According to ML-r2SCAN+U, NbFeW<sub>2</sub>O<sub>8</sub> [Cmmm, orthorhombic] has a hydrostatic bulk modulus of 215 GPa. According to ML-DFT (r2SCAN), HfZrCuPb4 [Cmcm] has an interband ε2 (1 eV) of 38. According to ML-DFT (r2SCAN), Rh<sub>4</sub>Au<sub>3</sub>Zr [C2/m, monoclinic] has a unscreened plasma energy of free electrons of 4.0 eV. At the ML-DFT (r2SCAN) level, Ba<sub>2</sub>SrLu<sub>2</sub>Sc<sub>4</sub>O<sub>12</sub> [P2<sub>1</sub>/m, monoclinic] shows an electron density of states mass of 1.2 m_e. At the ML-r2SCAN with HSE06 band edges level, the point defect Pd<sub>Cu</sub> in roterbärite (BiCuPdSe<sub>3</sub>) (in the growth that favours it most) (remark: further charges may be stable) shows a formation energy with Fermi level at valence band top (charge +2) of 0.7 eV. At the ML-r2SCAN+U level, Sr<sub>9</sub>Ti<sub>6</sub>Cu<sub>2</sub>Mo<sub>2</sub>O<sub>28</sub> [P-1, triclinic] shows a mean phonon frequency of 313 cm-1. According to ML-DFT (r2SCAN), Ti<sub>5</sub>Mg [Cmmm, orthorhombic] has a cohesive energy of 4.1 eV/atom. At the ML-DFT (r2SCAN) level, Zn<sub>4</sub>Ga<sub>3</sub>Ni<sub>3</sub>Au<sub>2</sub> [P2<sub>1</sub>/m, monoclinic] shows a reflectance (450 nm) of 55 %. According to ML-r2SCAN+rVV10, Ra10Y8CN9 [C2/m] has a resistivity times mean free path of 61 ×10⁻¹⁶ Ω m². According to ML-hybrid DFT (HSE06), Cs<sub>6</sub>Zn<sub>3</sub>Bi<sub>4</sub>Te<sub>4</sub>S<sub>8</sub> [P-1, triclinic] has an electronic polarisability of 85 Å³ per formula unit. At the ML-DFT (r2SCAN) level, TiSn<sub>7</sub>O<sub>16</sub> [Immm, orthorhombic] shows a hole Frohlich coupling of 2.7. According to ML-r2SCAN+rVV10, Ba<sub>5</sub>CaAl<sub>2</sub>Zn<sub>2</sub> [R3m, rhombohedral] has an elastic constant (C12) of 9 GPa. At the ML-DFT (r2SCAN) level, Y2Ag6In [P-3m1] shows an interband ε2 (1 eV) of 46. At the ML-DFT (r2SCAN) level, NbCu2S [I41/amd] shows a Debye temperature of the mean phonon frequency of 373 K. According to ML-DFT (r2SCAN), ScCoPtSi<sub>2</sub> [I-4m2, tetragonal] has a longitudinal sound speed of 5.8 km/s. At the ML-DFT (r2SCAN) level, BaMg<sub>2</sub>In<sub>2</sub> [I4/mmm, tetragonal] shows a resistivity times mean free path along worst axis of 20 ×10⁻¹⁶ Ω m².